Estimates, from a fitted model

# ML-estimated specific resistance [μΩ·cm]; ML-estimated average atomic volume [Å³]; ML-estimated highest Γ-point phonon frequency [cm⁻¹]
GaMn₆Si₅Y: 180 13.63 450
Si₃Pt: 76 15.85 414
NbGe: 71 16.62 307
MnNi0.63Ag0.37Sb: 40 18.68 229
Eu4Co4Pb (Pbam): 160 23.8 221
MoCrP (molybdenum chromium phosphide): 120 12.90 444
NdMg5.82Zn0.18: 37 24.9 285
NiSi₀.₁₅Al₂.₈₅: 23 14.44 408
Ti₂FeSi₂Ru: 190 13.65 444
Er₃S₂Sb: 71 23.0 270
Fe5SiAg9O5: 110 13.98 552
YB2Ni2N: 41 10.72 962
FeCRh3: 100 12.13 520